Machine-learning estimates, not calculations

When Pnma Pt2Ge3(201) on P21/m TaS3(10-2) is calculated with surrogate r2SCAN+rVV10, the interface separation energy is 0.69 J/m^2.
We ran surrogate r2SCAN+rVV10 on the marcasite-type NiSb₂(010)/cubic Cu₃Au(110) interface and found that its interface separation energy is 2.19 J/m^2.
We ran surrogate r2SCAN+rVV10 on the orthorhombic SrHfO₃(010)/cubic ZnGa₂O₄(100) interface and found that its interface separation energy is 2.1 J/m^2.
When the cubic VN(100)/hexagonal Tb(101̄0) interface is calculated with surrogate r2SCAN+rVV10, the interface separation energy is 2.82 J/m^2.
We ran surrogate r2SCAN+rVV10 on Be(0001)/scheelite-structured HfGeO₄(001) (remark: this method failed a lab check: a work of adhesion's change between two substrates) and found that its work of interfacial separation per unit area is 1.28 J/m^2.
We ran surrogate r2SCAN+rVV10 on P42/mnm RuO2(110) on Fm-3m SnF3(100) (remark: this method failed a lab check: work of separation) and found that its interface separation energy is 0.92 J/m^2.
When Fm-3m Ir(100) on I4/mmm Na2HgO2(001) is calculated with surrogate r2SCAN+rVV10 (remark: this method failed a lab check: work of separation), the interface separation energy is 0.64 J/m^2.
When the orthorhombic VB(010)/orthorhombic SrSn(001) interface is calculated with surrogate r2SCAN+rVV10, the interface separation energy is 2.07 J/m^2.